Rough figures, taken from calculations and perturbed at random

We ran approximate HSE06 on N substituting for O and Si occupying one Y site on neighbouring sites in C-type Y2O3 and found that its binding energy of the +2 complex is 1.61 eV.
We ran approximate HSE06 on S on C's site next to interstitial C in diamond (remark: the host may rearrange around S_C–C_i(0)) and found that its pair binding energy (S_C(0) + C_i(0) → S_C–C_i(0)) is 5.94 eV.
We ran approximate HSE06 on Y on Zr's site next to a vacancy of O in HfZrO4 in Pc (an ordered alloy) and found that its binding energy (positive if they attract) (Y_Zr(-1) + v_O(0) → Y_Zr–v_O(-1)) is 0.1 eV.
We ran approximate HSE06 on Li on Al's site next to O on N's site in wurtzite AlN in P63mc and found that its energy gain upon Li_Al(-1) + O_N(+1) → Li_Al–O_N(0) is 1.38 eV.
We ran approximate HSE06 on Al at a Ga site paired with Si replacing a Ga atom in beta-Ga2O3 in C2/m and found that its energy released by the reaction Al_Ga(0) + Si_Ga(+1) → Al_Ga–Si_Ga(+1) is 0.16 eV.
We ran approximate HSE06 on a complex of F replacing an O atom and Sn on the Zn site in wurtzite ZnO and found that its fixed-charge binding energy for F_O(+1) + Sn_Zn(+2) → F_O–Sn_Zn(+3) is -1.25 eV.
We ran approximate HSE06 on the V_As-V_Ga pair in ZB GaAs (remark: v_As can rearrange into a lower defect; v_Ga can rearrange into a lower defect) and found that its binding energy associated with v_As(+1) + v_Ga(0) → v_As–v_Ga(+1) is 1.98 eV.
When a complex of N at an O site and a H_i interstitial in α-Al2O3 in R-3c is calculated with approximate HSE06, the binding energy for all-neutral constituents is 5.12 eV.
We ran approximate HSE06 on In substituting for Ga next to a single Cd atom replacing Ga in wurtzite GaN and found that its energy gain upon Cd_Ga(0) + In_Ga(0) → Cd_Ga–In_Ga(0) is 0.06 eV.
We ran approximate HSE06 on a complex of a Zr_In substitution and a vacancy on the O site in bixbyite In2O3 in Ia-3 and found that its complex binding energy for total charge +2 is -0.97 eV.
We ran approximate HSE06 on substitutional Al on the Si sublattice paired with N in place of one O atom in orthorhombic Si2N2O and found that its binding energy at E_F = mid-gap is -1.27 eV.
When the first-neighbour pair formed by Sn substituting for Si and the O monovacancy in alpha-quartz SiO2 in P3221 is calculated with approximate HSE06 (remark: Sn_Si–v_O(+2) may not be converged), the complex binding energy, Sn_Si(0) + v_O(+2) → Sn_Si–v_O(+2) is 0.82 eV.
We ran approximate HSE06 on a nearest-neighbor pair of Si substituting for Hf and Nb substituting for Hf in monoclinic HfO2 and found that its binding energy of the 0 complex is 0.37 eV.
When a complex of a V_O vacancy and a vacant Zn site in InGaZnO4 in P2/m (an ordered alloy) is calculated with approximate HSE06 (remark: the host may rearrange around v_Zn(0)), the neutral complex dissociation energy is 4.54 eV.
We ran approximate HSE06 on N on Se's site next to a vacancy of Se in bulk 2H-WSe2 and found that its association energy for N_Se(0) + v_Se(0) + h⁺ → N_Se–v_Se(+1) is 1.27 eV.
We ran approximate HSE06 on C occupying one N site with Be on the B sublattice as its nearest neighbour in hexagonal BN and found that its binding energy (positive if they attract) (Fermi level at the conduction band's bottom) is -1.94 eV.
When the first-neighbour pair formed by C occupying one N site and a vacant N site in beta-Si3N4 is calculated with approximate HSE06, the binding energy of the 0 complex is 0.81 eV.
We ran approximate HSE06 on Al at a site normally held by Mg paired with an interstitial H atom at nearest-neighbour distance in periclase (MgO) and found that its binding energy (positive if they attract) (Al_Mg(+1) + H_i(-1) → Al_Mg–H_i(0)) is 1.3 eV.
When the S_Si-Zn_Si complex in Si-I is calculated with approximate HSE06, the binding energy of the +1 complex is 1.8 eV.
We ran approximate HSE06 on the 1NN complex of an empty Mo lattice site with Ta at a site normally held by Mo in 2H-MoS2 in P63/mmc (remark: Ta_Mo–v_Mo(-3) may not be converged; v_Mo(-3) may not be converged) and found that its binding energy (positive if they attract) (Fermi level at the conduction band's bottom) is -1.04 eV.
When Na at a Ca site paired with O on the F site in alpha-CaF2 is calculated with approximate HSE06 (remark: the host may rearrange around Na_Ca–O_F(+1); the host may rearrange around O_F(+1)), the defect-pair binding energy for Na_Ca(0) + O_F(+1) → Na_Ca–O_F(+1) is 0.94 eV.
We ran approximate HSE06 on a nearest-neighbor pair of substitutional nitrogen on the carbon sublattice and substitutional boron on the silicon sublattice in 3C-SiC and found that its neutral-state association energy is 3.05 eV.
When the oxygen vacancy beside substitutional nitrogen on the oxygen sublattice in zircon, ZrSiO4 is calculated with approximate HSE06, the binding energy (positive if they attract) (N_O(+1) + v_O(+2) → N_O–v_O(+3)) is 0.31 eV.
When a complex of a Be atom occupying an Al site and a missing As atom in zinc-blende AlAs in F-43m is calculated with approximate HSE06, the binding energy with pair and constituents neutral is 2.38 eV.
We ran approximate HSE06 on the S vacancy and substitutional Na on the Zn site on neighbouring sites in zinc-blende ZnS and found that its pair binding energy (Na_Zn(-1) + v_S(0) → Na_Zn–v_S(-1)) is 0.48 eV.
We ran approximate HSE06 on a complex of the Hf-on-Zr substitution and an extra F atom between lattice sites at nearest-neighbour separation in m-ZrO2 (remark: Hf_Zr–F_i can rearrange into a lower defect; F_i can rearrange into a lower defect) and found that its fixed-charge binding energy for Hf_Zr(0) + F_i(-1) → Hf_Zr–F_i(-1) is -0.08 eV.
When one O atom in an interstitial position adjacent to the Ge vacancy in SiGe, ordered as zinc blende (the real alloy is random) is calculated with approximate HSE06 (remark: v_Ge–O_i(-2) can rearrange into a lower defect; the host may rearrange around v_Ge–O_i(-2); v_Ge–O_i can rearrange into a lower defect; v_Ge(-2) can rearrange into a lower defect), the binding energy for v_Ge(-2) + O_i(0) → v_Ge–O_i(-2) is 2.56 eV.
We ran approximate HSE06 on Al substituting for Ti as a nearest neighbour of H at an interstitial site in tetragonal SrTiO3 in I4/mcm (remark: sensitive to the host's soft mode; the perfect host can distort, which the reference lacks) and found that its binding energy of the complex formed via Al_Ti(0) + H_i(+1) → Al_Ti–H_i(+1) is 0.13 eV.
We ran approximate HSE06 on substitutional aluminum on the germanium sublattice next to interstitial hydrogen in rutile GeO2 in P42/mnm and found that its binding energy (positive if they attract) (Fermi level at the conduction band's bottom) is 0.42 eV.
We ran approximate HSE06 on the N_P-S_P pair in zinc-blende GaP in F-43m and found that its pair binding energy for a Fermi level at the valence band's top is -0.13 eV.
When the S_Ge substitutional defect with the Si_Ge substitutional defect as its nearest neighbour in diamond-cubic Ge is calculated with approximate HSE06, the binding energy (positive if they attract) (between neutral defects) is -0.41 eV.